Q: What does ML-r2SCAN give for the a-SiO$_{2}$/a-HfO$_{2}$ interface with NaO_x interlayer (remark: a learned potential made the glass; this method failed a lab check; the HfO2 is largely crystalline)?
A: The threshold-voltage change (ΔV$_{TH}$) is -1.634 V.